Calculated results with some random noise added

{"compound": "ZrSiO4", "space_group": "I41/amd", "system": "diffusing He interstitials, q = 0, zircon-type", "method": "approximate r2SCAN", "activation energy for migration (along [0 0 1]) [eV]": 0.22}
{"compound": "monoclinic HfO2", "system": "aluminum at a hafnium site next to substitutional aluminum on the hafnium sublattice", "method": "approximate HSE06", "remark": "the host may rearrange around Al_Hf–Al_Hf(+2); a lower state of Al_Hf–Al_Hf(+2) may be missing; the host may rearrange around Al_Hf(+1)", "binding energy (positive if they attract) (Fermi level at the host's own trapped hole's level) [eV]": 2.19}
{"compound": "w-AlN", "system": "Ca on Al's site next to Hf on Al's site", "method": "approximate HSE06", "position of the 0/-1 level above the VBM [eV]": 5.02}
{"compound": "wurtzite GaN", "space_group": "P63mc", "system": "Li interstitial beside C in place of one N atom", "method": "approximate HSE06", "pair binding energy for a Fermi level at the conduction band's bottom [eV]": 0.52}
{"compound": "bixbyite In2O3", "space_group": "Ia-3", "system": "interstitial O", "method": "approximate HSE06", "transition level for +2/+1 relative to the VBM [eV]": 0.53}
{"compound": "Hf0.5Zr0.5O2 in hafnia's polar orthorhombic form, with Hf and Zr in alternate (001) planes", "system": "N_O-Ta_Hf complex", "method": "approximate HSE06", "remark": "the host may rearrange around N_O–Ta_Hf(+6); N_O–Ta_Hf(+6) may not be converged", "transition level above valence band (+6/+4) [eV]": 1.34}
{"compound": "4H-SiC", "system": "single C vacancy next to Al at a site normally held by Si", "method": "approximate HSE06", "binding energy, neutral complex from neutral partners [eV]": 2.8}
{"compound": "wurtzite ZnO", "space_group": "P63mc", "system": "Ga on Zn's site next to Mg on Zn's site", "method": "approximate HSE06", "binding energy when E_F lies at the valence band's top [eV]": 0.17}